ML-r²SCAN+rVV10 predicts that TlIn<sub>2</sub>H<sub>3</sub>Se<sub>3</sub>O<sub>3</sub> [Cmc2<sub>1</sub>] has a m<sub>h</sub>* of 1.18 m_0. ML-r²SCAN+rVV10 predicts that C<sub>16</sub>H<sub>13</sub>NO<sub>4</sub>S [P-1] has a m<sub>h</sub>* of 9.9 m_0. ML-r²SCAN+U gives Cs<sub>2</sub>CuHgBr<sub>6</sub> [I4/mmm] a m<sub>h</sub>* of 0.95 m_0. ML-r²SCAN gives YSi<sub>2</sub>N<sub>3</sub> [P-31m] a m<sub>h</sub>* of 0.73 m_0. an ML model of a calculation of effective masses (r²SCAN on HSE06+D3's structure, without spin-orbit coupling) predicts that Y<sub>2</sub>TeSe<sub>2</sub> [Immm] has a mean hole effective mass m<sub>h</sub>* of 0.51 m_0. ML-r²SCAN+rVV10 predicts that Sc<sub>4</sub>GeTe<sub>6</sub>S [P-3m1] has a m<sub>h</sub>* of 0.43 m_0. ML-r²SCAN predicts that ScIn<sub>4</sub>N<sub>5</sub> [Pnnm] has a m<sub>h</sub>* of 1.29 m_0. ML-r²SCAN gives Mg<sub>15</sub>MnS<sub>16</sub> [Im-3m] a m<sub>h</sub>* of 2.65 m_0.